compound	method	remark	result
melt-quenched amorphous MgTaSiOx (Mg:Ta:Si = 61:20:19)	ML-r²SCAN	a learned potential made the glass	estimated bandgap energy with band tails included 4.1 eV
melt-quenched amorphous LaSiSrOx (La:Si:Sr = 44:32:24)	ML-HSE06	a learned potential made the glass	estimated bandgap energy with band tails included 5.2 eV
amorphous Ge68Ti32 oxide	ML-r²SCAN	a learned potential made the glass	estimated bandgap energy with band tails included 3.4 eV
melt-quenched amorphous Si-Y-Ta-O-N (cation ratio Si:Y:Ta = 74:15:11, N/(N+O) = 0.29)	ML-r²SCAN	a learned potential made the glass	estimated bandgap energy with band tails included 2.9 eV
melt-quenched amorphous Sc-Sr-O-N (cation ratio Sc:Sr = 90:10, N/(N+O) = 0.37)	ML-r²SCAN	a learned potential made the glass	estimated bandgap energy with band tails included 2.7 eV
melt-quenched amorphous Ge–Sb–Se (5 at.% Ge, 9 at.% Sb and 86 at.% Se)	ML-HSE06	a learned potential made the glass	estimated E_g excluding tail states 2.0 eV
amorphous Sb27Ge28As15Se30	ML-HSE06	a learned potential made the glass	estimated E_g excluding tail states 1.4 eV
melt-quenched amorphous Sc-Si-O-N (cation ratio Sc:Si = 57:43, N/(N+O) = 0.17)	ML-HSE06	a learned potential made the glass	estimated bandgap energy with band tails included 4.5 eV
melt-quenched amorphous silicon strontium aluminum oxide (Sr/(Si+Sr+Al) = 0.1, Al/(Si+Sr+Al) = 0.09)	ML-HSE06	a learned potential made the glass	estimated bandgap energy with band tails included 5.7 eV
melt-quenched amorphous Si-Mg-Sr-O-N (cation ratio Si:Mg:Sr = 60:27:13, N/(N+O) = 0.27)	ML-HSE06	a learned potential made the glass	estimated bandgap energy with band tails included 4.4 eV
melt-quenched amorphous As–Sb–Se–S (8 at.% As, 13 at.% Sb, 59 at.% Se and 20 at.% S)	ML-HSE06	a learned potential made the glass	estimated E_g excluding tail states 1.9 eV
melt-quenched amorphous SrSiLaOx (Sr:Si:La = 63:29:8)	ML-HSE06	a learned potential made the glass	estimated bandgap energy with band tails included 4.8 eV
melt-quenched amorphous SiLaOx (Si:La = 58:42)	ML-r²SCAN	a learned potential made the glass	estimated bandgap energy with band tails included 4.6 eV
melt-quenched amorphous lanthanum aluminum silicon oxide (Al/(La+Al+Si) = 0.2, Si/(La+Al+Si) = 0.03)	ML-r²SCAN	a learned potential made the glass	estimated bandgap energy with band tails included 3.9 eV
melt-quenched amorphous Si-Y-O-N (cation ratio Si:Y = 57:43, N/(N+O) = 0.3)	ML-HSE06	a learned potential made the glass	estimated bandgap energy with band tails included 4.5 eV
amorphous As35Ge11Te44Po10	ML-r2SCAN+D3	a learned potential made the glass	estimated E_g excluding tail states 1.0 eV
melt-quenched amorphous AlMgOx (Al:Mg = 73:27)	ML-r²SCAN	a learned potential made the glass	estimated bandgap energy with band tails included 3.9 eV
amorphous Ge14Sb9Te45S32	ML-r2SCAN+D3	a learned potential made the glass	estimated E_g excluding tail states 1.2 eV
melt-quenched amorphous Ga–Sb–Se (11 at.% Ga, 26 at.% Sb and 63 at.% Se)	ML-r2SCAN+D3	a learned potential made the glass	estimated E_g excluding tail states 1.2 eV
amorphous Al62Mg20La18 oxide	ML-HSE06	a learned potential made the glass	estimated bandgap energy with band tails included 5.1 eV
melt-quenched amorphous Si-Y-O-N (cation ratio Si:Y = 79:21, N/(N+O) = 0.31)	ML-HSE06	a learned potential made the glass	estimated bandgap energy with band tails included 4.6 eV
amorphous Ga13As6Te45Se36	ML-r2SCAN+D3	a learned potential made the glass	estimated E_g excluding tail states 1.1 eV
amorphous Si74Mg26 oxide	ML-HSE06	a learned potential made the glass	estimated bandgap energy with band tails included 5.6 eV
amorphous Si46La32Al16Ta6 oxide	ML-r²SCAN	a learned potential made the glass	estimated bandgap energy with band tails included 4.4 eV
melt-quenched amorphous Ge–Si–Se–S (16 at.% Ge, 29 at.% Si, 47 at.% Se and 8 at.% S)	ML-r2SCAN+D3	a learned potential made the glass	estimated E_g excluding tail states 1.9 eV
amorphous As59Ge6Se35	ML-HSE06	a learned potential made the glass	estimated E_g excluding tail states 1.9 eV
melt-quenched amorphous Si-Sc-O-N (cation ratio Si:Sc = 87:13, N/(N+O) = 0.16)	ML-HSE06	a learned potential made the glass	estimated bandgap energy with band tails included 4.7 eV
melt-quenched amorphous Ge–Te–Se (27 at.% Ge, 29 at.% Te and 44 at.% Se)	ML-r2SCAN+D3	a learned potential made the glass	estimated E_g excluding tail states 1.3 eV
melt-quenched amorphous Ge–Si–S (8 at.% Ge, 30 at.% Si and 62 at.% S)	ML-r2SCAN+D3	a learned potential made the glass	estimated E_g excluding tail states 2.7 eV
amorphous Sb50Se33Te17	ML-HSE06	a learned potential made the glass	estimated E_g excluding tail states 1.4 eV
melt-quenched amorphous Ge–As–S (38 at.% Ge, 7 at.% As and 55 at.% S)	ML-r2SCAN+D3	a learned potential made the glass	estimated E_g excluding tail states 1.9 eV
melt-quenched amorphous TiSiTaOx (Ti:Si:Ta = 66:27:7)	ML-HSE06	a learned potential made the glass	estimated bandgap energy with band tails included 4.1 eV